Surrogate-model predictions

We ran ML-r²SCAN+rVV10 on tetragonal FeF2(001) on tetragonal AgLaOS(001) and found that its work of separation is 0.89 J/m².

We ran ML-r²SCAN+rVV10 on orthorhombic Cu2GeTe3(101) on monoclinic TaTe2(20-1) and found that its work of separation is 0.47 J/m².

We ran ML-r²SCAN+rVV10 on cubic HfB12(110) on cubic Bi4Si3O12(110) (remark: this method failed a lab check: work of separation) and found that its work of separation is 1.56 J/m².

We ran ML-r²SCAN+rVV10 on cubic LaRu2(111) on cubic K2Pt(111) (remark: this method failed a lab check: work of separation) and found that its work of separation is 1.58 J/m².

When α-W(110) on orthorhombic SrSn(010) is calculated with ML-r²SCAN+rVV10, the work of separation is 1.79 J/m².

We ran ML-r²SCAN+rVV10 on L12 ThRh3(111) on hexagonal NbN(10-10) and found that its work of separation is 2.76 J/m².

We ran ML-r²SCAN+rVV10 on tetragonal CuAl2(211) on hexagonal Cr2AlC(0001) and found that its work of separation is 4.46 J/m².

When Fd-3m LuRh2(111) on R3m ZrCl2(0001) is calculated with ML-r²SCAN+rVV10 (remark: this method failed a lab check: work of separation), the work of separation is 0.61 J/m².

We ran ML-r²SCAN+rVV10 on hexagonal Nb2GaC(0001) on trigonal La2O2Se(0001) (remark: this method failed a lab check: work of separation) and found that its work of separation is 1.81 J/m².

When orthorhombic Ir2Si(100) on fluorite-type PtIn2(111) is calculated with ML-r²SCAN+rVV10, the work of separation is 2.86 J/m².

We ran ML-r²SCAN+rVV10 on Pna21 MgGeN2(010) on Pbcn CaNb2O6(100) and found that its work of separation is 1.55 J/m².

We ran ML-r²SCAN+rVV10 on Fm-3m LaH2(110) on P-6m2 TaN(10-11) and found that its work of separation is 2.37 J/m².

When monoclinic XeF4(10-2) on rhombohedral MoS2(0001) is calculated with ML-r²SCAN+rVV10, the work of separation is 0.17 J/m².

We ran ML-r²SCAN+rVV10 on orthorhombic AuSn4(010) on cubic Laves phase YPt2(111) and found that its work of separation is 2.22 J/m².

When cubic VN(100) on CsCl-type NdZn(110) is calculated with ML-r²SCAN+rVV10, the work of separation is 1.96 J/m².

When orthorhombic ZrSi(010) on cubic MgAl2O4(100) is calculated with ML-r²SCAN+rVV10 (remark: this method failed a lab check: work of separation), the work of separation is 1.38 J/m².

When hexagonal Hf5Ge3(10-10) on tetragonal CuGaSe2(110) is calculated with ML-r²SCAN+rVV10 (remark: this method failed a lab check: work of separation), the work of separation is 2.5 J/m².

When tetragonal VNi3(101) on antifluorite Li2O(111) is calculated with ML-r²SCAN+rVV10 (remark: this method failed a lab check: work of separation), the work of separation is 1.55 J/m².

We ran ML-r²SCAN+rVV10 on I4/mmm TaNi2(112) on Fm-3m ScSb(100) and found that its work of separation is 2.44 J/m².

We ran ML-r²SCAN+rVV10 on P6/mmm ThIr5(10-10) on Fd-3m Ge(110) (remark: this method failed a lab check: work of separation) and found that its work of separation is 3.53 J/m².

We ran ML-r²SCAN+rVV10 on CoAl(110) on TaN-ended TaN(0001) (ε-TaN structure) (remark: this method has passed no lab check, and failed one on pairs that react) and found that its work of separation is 2.65 J/m².

We ran ML-r²SCAN+rVV10 on hexagonal MnSb(10-10) on orthorhombic CaTi2O4(010) and found that its work of separation is 1.2 J/m².

When P63/mmc CuS(0001) on Fm-3m K2PtCl6(111) is calculated with ML-r²SCAN+rVV10 (remark: this method failed a lab check: work of separation), the work of separation is 0.56 J/m².

We ran ML-r²SCAN+rVV10 on P6/mmm LaGa2(0001) on P2/c InTaO4(110) (remark: this method failed a lab check: work of separation) and found that its work of separation is 3.2 J/m².

We ran ML-r²SCAN+rVV10 on Pm-3m YPt3(100) on Fm-3m PtSn2(111) and found that its work of separation is 2.74 J/m².

When bcc V(100) on hexagonal CrSb(10-10) is calculated with ML-r²SCAN+rVV10, the work of separation is 3.02 J/m².

We ran ML-r²SCAN+rVV10 on α-Pt2Si(101) on orthorhombic Ir2Si(001) and found that its work of separation is 2.97 J/m².

We ran ML-r²SCAN+rVV10 on P213 PtAl(111) on P-3m1 PtTe2(0001) and found that its work of separation is 1.73 J/m².

When R-3c Ti2O3(11-20) on P63/mmc La(0001) is calculated with ML-r²SCAN+rVV10, the work of separation is 1.89 J/m².

We ran ML-r²SCAN+rVV10 on Cu3Au(111) on BaO-ended BaSnO3(001) (cubic perovskite structure) (remark: this method failed a lab check: a work of adhesion's change between two substrates) and found that its work of separation is 0.87 J/m².

We ran ML-r²SCAN+rVV10 on W(110) bonded to NaCl(001) (remark: this method failed a lab check: a work of adhesion's change between two substrates) and found that its work of separation is 0.4 J/m².

We ran ML-r²SCAN+rVV10 on hexagonal YB2(10-11) on MoSi2-type OsAl2(001) (remark: this method failed a lab check: work of separation) and found that its work of separation is 2.52 J/m².